Estimates for ideal, clean interfaces

With ML-r2SCAN+rVV10, we obtain for orthorhombic AlTaO<sub>4</sub>(010)/cubic ScPdSb(110) a work of separation of 1.16 J/m^2.